Machine-learning estimates, not calculations

crystal, space group, case, method, result
monoclinic ZrO2, -, C_O-S_O complex, ML-estimated HSE06, neutral-state association energy 1.53 eV
monoclinic HfO2, -, Ag on Hf's site next to interstitial Cu, ML-predicted HSE06, binding energy when E_F lies at mid-gap 1.93 eV
wurtzite AlN, P63mc, C_Al substitution next to a C_N substitution, ML-predicted HSE06, binding energy (positive if they attract) (between neutral defects) 5 eV
3C-SiC, -, Ni atom at an interstitial site beside O replacing a C atom, estimated HSE06, neutral complex dissociation energy 1.05 eV
β-Si3N4, P63/m, one Ti atom in place of a host Si atom immediately neighbouring Zn occupying one Si site, ML-predicted HSE06, binding energy (positive if they attract) (Ti_Si(0) + Zn_Si(0) → Ti_Si–Zn_Si(0)) 0.35 eV
theta-Al2O3, -, Hf_Al-Cl_i pair, ML-HSE06, binding energy of the 0 complex 1.45 eV
monoclinic Ga2O3, -, N atom occupying an O site next to a Ni interstitial, ML-predicted HSE06, fixed-charge binding energy (q = +2) 0.25 eV
diamond cubic Si, Fd-3m, nearest-neighbour pair of substitutional Sr on the Si site and the Pt_Si substitutional defect, surrogate HSE06, reaction energy gain for Pt_Si(0) + Sr_Si(0) → Pt_Si–Sr_Si(0) 1.77 eV